Output of a DFT surrogate for real and hypothetical materials (not simulated directly)

We ran ML-HSE06 hybrid DFT on Mg3ZnO4 in Pmmm, No. 47 and found that its estimated band gap is 4.92 eV.

We ran ML-HSE06 hybrid DFT on BaCoF4 in P2_1, No. 4 and found that its estimated band gap is 5.08 eV.

When Na5PaO5 in C2/m is calculated with ML-HSE06 hybrid DFT, the estimated band gap is 3.88 eV.

When AuAlTe2 in Ibam, No. 72 is calculated with ML-DD-r²SCANH with spin-orbit coupling, the estimated band gap is 1.61 eV.

When Na3PoSr2Se6 in R3, No. 146 is calculated with ML-HSE06 hybrid DFT, the estimated band gap is 0.22 eV.

When Cs3SeO4(OH)2 in Fdd2, No. 43 is calculated with ML-HSE06 hybrid DFT, the estimated band gap is 3.95 eV.

When Cu6Ge2As in I4/mmm, No. 139 is calculated with ML-HSE06 hybrid DFT, the estimated band gap is 0.00 eV.

We ran ML-HSE06 hybrid DFT on Sr5AgMoAs3S3 in C2/c and found that its estimated band gap is 0.50 eV.

We ran ML-G0W0 with spin-orbit coupling on Mg4TiN4 in P-1 and found that its estimated band gap is 3.22 eV.

When Na2Sc2US6 in C2/m, No. 12 is calculated with ML-HSE06 hybrid DFT, the estimated band gap is 2.52 eV.

When Ba6CoP2W2O19 in P4/mmm, No. 123 is calculated with ML-HSE06 hybrid DFT, the estimated band gap is 2.76 eV.

We ran ML-HSE06 hybrid DFT on SiNiP2 in P-1, No. 2 and found that its estimated band gap is 0.00 eV.

We ran ML-HSE06 hybrid DFT on Cs5AuBi2 in R-3m, No. 166 and found that its estimated band gap is 1.05 eV.

We ran ML-HSE06 hybrid DFT on Sc2Th5O13 in P1, No. 1 and found that its estimated band gap is 5.69 eV.

We ran ML-HSE06 hybrid DFT on SrMn(NbO4)2 in P-3, No. 147 and found that its estimated band gap is 3.98 eV.

When SrSnSe2 in P4/nmm, No. 129 is calculated with ML-HSE06 hybrid DFT, the estimated band gap is 0.69 eV.

When Sc5Pa5Te8S12 in P2_1/c, No. 14 is calculated with ML-HSE06 hybrid DFT, the estimated band gap is 0.92 eV.

When K2Al2As2O7 in P-3m1 is calculated with ML-HSE06 hybrid DFT, the estimated band gap is 5.63 eV.

We ran ML-HSE06 hybrid DFT on BeZn10Ga2Rh2O17 in R3m and found that its estimated band gap is 2.28 eV.

We ran ML-HSE06 hybrid DFT on Na2NiOsAuF13 in P2, No. 3 and found that its estimated band gap is 2.24 eV.

When Cu2InRuO6 in Pc, No. 7 is calculated with ML-HSE06 hybrid DFT, the estimated band gap is 1.70 eV.

When Sc2FeCu6F18 in C2/m, No. 12 is calculated with ML-HSE06 hybrid DFT, the estimated band gap is 0.00 eV.

We ran ML-HSE06 hybrid DFT on LaCd3As3 in Ama2, No. 40 and found that its estimated band gap is 0.99 eV.

When RuGe in P2_13, No. 198 is calculated with ML-HSE06 hybrid DFT, the estimated band gap is 0.61 eV.